crystal & symmetry & system & functional & remark & ionization potential [eV] \\
\hline
nickel tungstate & P2/c, no. 13 & (010) surface plane, from the bulk band edges & ML-HSE06 & - & 7.55 \\
Sr-hardystonite (strontium zinc silicate) & - & (100) surface plane, from the bulk band edges & ML-r2SCAN & - & 7.16 \\
AgBaSeF & Cmme, no. 67 & (111) surface plane, from the bulk band edges & ML-r2SCAN & - & 4.26 \\
Rb$_{6}$OTe$_{2}$ & P-3m1, no. 164 & (0001) surface plane, from the bulk band edges & ML-r2SCAN & - & 2.45 \\
magnesium molybdenum fluoride MgMoF$_{5}$ & P2$_{1}$/c, no. 14 & (010) surface plane, from the bulk band edges & ML-HSE06 & - & 6.99 \\
lead indium iron fluoride PbInFeF$_{6}$ & P312, no. 149 & (0001) surface plane, from the bulk band edges & ML-HSE06 & - & 5.98 \\
strontium bismuth iridium oxide Sr$_{2}$BiIrO$_{6}$ & P2$_{1}$/c, no. 14 & (011) surface plane, from the bulk band edges & ML-r2SCAN & - & 3.39 \\
BaSm$_{6}$O$_{20}$P$_{4}$ & I-42m, no. 121 & (110) surface plane, from the bulk band edges & ML-r2SCAN & 4f levels left out & 6.14 \\
cesium potassium silver sulfide Cs$_{3}$KAg$_{4}$S$_{4}$ & Pmmm, no. 47 & (001) surface plane, from the bulk band edges & ML-r2SCAN+rVV10 & - & 2.73 \\
PbSnSeS2 & C2/m & (20-1) surface, from the bulk band edges & ML-HSE06 & - & 5.36 \\
Zn$_{2}$Mg$_{2}$PBr$_{5}$ & P2$_{1}$/m, no. 11 & (010) surface plane, from the bulk band edges & ML-HSE06 & - & 6.40 \\
strontium platinum sulfide Sr$_{3}$PtS$_{4}$ & P4$_{2}$/m, no. 84 & (101) surface plane, from the bulk band edges & ML-HSE06 & - & 4.78 \\
gallium manganese oxide GaMn$_{2}$O$_{6}$ & P-1, no. 2 & (010) surface plane, from the bulk band edges & ML-r2SCAN+U & - & 7.73 \\
magnesium orthovanadate & R-3m, no. 166 & (10-10) surface plane, from the bulk band edges & ML-HSE06 & - & 9.19 \\
rubidium hexabromoplatinate & Fm-3m, no. 225 & (111) surface plane, from the bulk band edges & ML-r2SCAN+rVV10 & - & 6.36 \\
scandium antimonide & P6$_{3}$mc, no. 186 & (21-30) surface plane, from the bulk band edges & ML-r2SCAN & - & 4.63 \\
Li$_{2}$NH$_{3}$Te & P3m1, no. 156 & (10-11) surface plane, from the bulk band edges & ML-HSE06 & - & 4.61 \\
scandium gallium sulfide ScGaS$_{3}$ & P31c, no. 159 & (0001) surface plane, from the bulk band edges & ML-r2SCAN+rVV10 & - & 6.51 \\
Ca3MgNb2O9 & P-3m1 & (01-12) surface, from the bulk band edges & ML-HSE06 & - & 6.84 \\
copper nickel platinum fluoride CuNi$_{2}$Pt$_{2}$F$_{14}$ & P2$_{1}$3, no. 198 & (210) surface plane, from the bulk band edges & ML-HSE06 & - & 9.65 \\
calcium samarium gallium oxide CaSm$_{2}$Ga$_{2}$O$_{7}$ & R3m, no. 160 & (0001) surface plane, from the bulk band edges & ML-HSE06 & 4f levels left out & 5.63 \\
silver vanadium oxide AgV$_{3}$O$_{8}$ & Ibam, no. 72 & (021) surface plane, from the bulk band edges & ML-HSE06 & - & 7.98 \\
potassium palladium hafnium fluoride KPdHfF$_{7}$ & Pnna, no. 52 & (101) surface plane, from the bulk band edges & ML-r2SCAN & - & 6.92 \\
GaVO4 & C2221 & (110) surface, from the bulk band edges & ML-r2SCAN & - & 8.88 \\